compound & symmetry & functional & average interband ε₂ between 800 and 2500 nm \\
\hline
ScFeGa₃ & Pm3̄m, no. 221 & ML-r2SCAN meta-GGA & 37 \\
Ba₃Y₈GaCu₁₆Ge₁₂ & I4̄m2, no. 119 & ML-r2SCAN meta-GGA & 27 \\
Ca₃Ni₃Sb & C2/m, no. 12 & ML-r2SCAN meta-GGA & 29 \\
BaLiCo & P6̄m2, no. 187 & ML-r²SCAN+rVV10 & 21 \\